Surrogate-model predictions for possibly hypothetical materials (not simulated directly)

ML-r2SCAN+rVV10 with HSE06 band edges run on P63/mmc Ru(0001) on C2/c ZrMo2O8(001) (remark: this method failed a lab check) finished: Schottky barrier Φ_n = 0.6 eV
ML-r2SCAN+rVV10 with HSE06 band edges run on P6/mmm YSi2(10-10) on Pmc21 ScAlN2(100) [wurtzite (11-20)] (remark: this method failed a lab check) finished: Schottky barrier Φ_n = 1.7 eV